Estimates, from a fitted model

# ML-estimated band gap energy [eV]; ML-estimated volume per atom [Å³]; ML-estimated enthalpy of formation from the elements [eV/atom]; ML-estimated heat conductivity [W/(m K)]; ML-estimated bulk modulus [GPa]
Cs2LaCl5 (Pnma), 6.97 34.2 -2.56 0.65 17.3
Fe0.9Ga0.1TeBr7, 1.92 33.9 -0.53 0.74 11.5
Cs2Sn0.98In0.02I5.97, 1.27 44.3 -1.07 0.424 10.4
Ca2HfTe4, 0.82 32.3 -1.42 0.99 36.5
Ag1.6Zn0.55Cd0.7Sn0.98Se4, 1.15 26.3 -0.43 0.65 44.3
Sr2NbCoS6, 0.84 21.1 -1.49 0.97 64
KSnTaS5, 1.66 25.2 -0.98 1.10 25.6
CuDy2MnO6, 1.41 11.11 -2.76 2.35 174
Bi4PtSe4O12, 2.43 15.95 -0.98 1.28 55
SiB6N, 2.62 8.42 -0.32 37.2 189
AlWClO4, 4.13 16.04 -2.45 3.12 47.6
CrSe3, 0.51 21.0 -0.49 2.48 39.7
AlW0.3Ta0.7O4, 3.94 10.21 -3.07 4.11 226
In3Ag3GeO8, 2.51 13.66 -1.36 2.45 131
Ga0.9Al0.1AgSe2, 1.87 24.3 -0.54 0.74 54
In0.95Lu0.05O6SbSr2, 4.08 13.30 -2.55 2.98 155
Ba2Bi1.14Sb0.86O5 (P21), 2.76 18.91 -2.18 1.00 43.7
orthorhombic HgIF (Cmc21), 2.81 26.2 -0.97 0.56 24.7
BiH10C6O5N2, 3.34 10.14 -0.48 1.55 16.4
Cu2Sn0.2Si0.8S3, 1.96 18.29 -0.54 1.44 84
AgIn(VSe3)2, 0.50 22.3 -0.60 0.81 45.2
SiSnTe3, 0.73 31.3 -0.23 1.27 25.8
Na18EuSn6Te21Se, 1.12 32.9 -0.82 0.58 19.3
Sc0.08Dy1.92S2O, 2.83 19.25 -2.93 2.04 101